These calculated values have been blurred a little, so none is exact

monoclinic HfO2, Mg substituting for Hf paired with Si at a Hf site; approximate HSE06 (remark: some electrons of Mg_Hf–Si_Hf(-3) may be the host's own; some electrons of Mg_Hf–Si_Hf(-4) may be the host's own; Mg_Hf–Si_Hf(-4) may not be converged); thermodynamic -3/-4 level above the valence band 5.84 eV
wurtzite GaN, substitutional O on the N site and the Fe_Ga substitutional defect side by side; approximate HSE06; binding energy at E_F = mid-gap -0.09 eV
θ-Al2O3, nearest-neighbour pair of a single Al vacancy and Si on the Al sublattice; approximate HSE06 (remark: the host may rearrange around Si_Al–v_Al(0)); binding energy (attraction positive) for Si_Al(+1) + v_Al(-1) → Si_Al–v_Al(0) 0.44 eV
3C-SiC, N substituting for C in the first coordination shell of substitutional O on the C site; approximate HSE06; binding energy for N_C(+1) + O_C(0) → N_C–O_C(+1) -0.13 eV
w-AlN, nearest-neighbour configuration of Ge at a site normally held by Al and one Ca atom in place of a host Al atom; approximate HSE06; transition level for 0/-2 relative to the VBM 5.04 eV
diamond cubic Si in Fd-3m, Zn replacing a Si atom paired with interstitial Co; approximate HSE06; binding energy (positive if they attract) (Fermi level at the conduction band's bottom) 1.24 eV
hafnon (HfSiO4), N_O-Ti_Hf complex; approximate HSE06; fixed-charge binding energy for N_O(0) + Ti_Hf(0) → N_O–Ti_Hf(0) 0.23 eV